Approximate values from a learned model for possibly hypothetical materials.

Pt-Ni-Ru-Ga compound PtNiRuGa (#216) by ML-r2SCAN (remark: probably metallic, and in good metals electrons carry most of the heat) => minimum lattice thermal conductivity 0.96 W/(m K)
scandium tungsten oxide Sc₂WO₆ (#150) by ML-r2SCAN => minimum lattice thermal conductivity 1.49 W/(m K)
yttrium cadmium vanadium oxide YCd₂V₃O₈ (#12) by ML-r²SCAN+U => minimum lattice thermal conductivity 1.25 W/(m K)
Li8Bi2PdO10 (C2/m) by ML-r2SCAN => minimum lattice thermal conductivity 1.35 W/(m K)
Nb₂V₈CrRu₃C₄ (#166) by ML-r2SCAN (remark: probably metallic, and in good metals electrons carry most of the heat) => minimum lattice thermal conductivity 1.69 W/(m K)
calcium nickel platinum germanide Ca₃NiPt₃Ge₂ (#189) by ML-r2SCAN (remark: probably metallic, and in good metals electrons carry most of the heat) => minimum lattice thermal conductivity 0.648 W/(m K)
Mo-Mn-Ir compound MoMnIr₆ (#123) by ML-r2SCAN (remark: probably metallic, and in good metals electrons carry most of the heat) => minimum lattice thermal conductivity 1.16 W/(m K)
V₂Si₃Zn (#166) by ML-r2SCAN (remark: probably metallic, and in good metals electrons carry most of the heat) => minimum lattice thermal conductivity 1.64 W/(m K)
BaLa2Cu6 (P6/mmm) by ML-r2SCAN (remark: probably metallic, and in good metals electrons carry most of the heat) => minimum lattice thermal conductivity 0.462 W/(m K)
Zr-Pd-In compound Zr₄PdIn₃ (#123) by ML-r2SCAN (remark: probably metallic, and in good metals electrons carry most of the heat) => minimum lattice thermal conductivity 0.696 W/(m K)
TeCuAuGe₂ (#119) by ML-r2SCAN (remark: probably metallic, and in good metals electrons carry most of the heat) => minimum lattice thermal conductivity 0.470 W/(m K)
Ca3Ta2Cr2O11 (P-43m) by ML-r²SCAN+U => minimum lattice thermal conductivity 1.64 W/(m K)
Ba8FeGa2 (C2/m) by ML-r2SCAN (remark: probably metallic, and in good metals electrons carry most of the heat) => minimum lattice thermal conductivity 0.210 W/(m K)
Ca-Hf-Ti-Mn compound CaHfTiMn₉ (#12) by ML-r2SCAN (remark: probably metallic, and in good metals electrons carry most of the heat) => minimum lattice thermal conductivity 0.92 W/(m K)
Cu₃Si (tricopper silicide) (#140) by ML-r2SCAN (remark: probably metallic, and in good metals electrons carry most of the heat) => minimum lattice thermal conductivity 1.22 W/(m K)
Mg₃V₃Ni₂Pd₅Au₅ (#47) by ML-r2SCAN (remark: probably metallic, and in good metals electrons carry most of the heat) => minimum lattice thermal conductivity 0.791 W/(m K)
sodium copper tantalum sulfide NaCu₂TaS₄ (#40) by ML-r²SCAN+rVV10 => minimum lattice thermal conductivity 0.437 W/(m K)
Au-Pd compound AuPd₈ (#139) by ML-r2SCAN (remark: probably metallic, and in good metals electrons carry most of the heat) => minimum lattice thermal conductivity 0.755 W/(m K)
Ta3Ru2 (R-3m) by ML-r2SCAN (remark: probably metallic, and in good metals electrons carry most of the heat) => minimum lattice thermal conductivity 0.86 W/(m K)
hafnium zinc nickel arsenide Hf₂Zn₃Ni₂₇As₆ (#10) by ML-r2SCAN (remark: probably metallic, and in good metals electrons carry most of the heat) => minimum lattice thermal conductivity 1.16 W/(m K)
BaZn2S3 (Immm) by ML-r2SCAN => minimum lattice thermal conductivity 0.708 W/(m K)
CsSn₉Se₁₂S₆ (#164) by ML-r²SCAN+rVV10 (remark: probably metallic, and in good metals electrons carry most of the heat) => minimum lattice thermal conductivity 0.365 W/(m K)
SmBSe₃ (#33) by ML-r2SCAN => minimum lattice thermal conductivity 0.548 W/(m K)
Sr₂₄Ti₂RuPt₃Au₂ (#139) by ML-r2SCAN (remark: probably metallic, and in good metals electrons carry most of the heat) => minimum lattice thermal conductivity 0.282 W/(m K)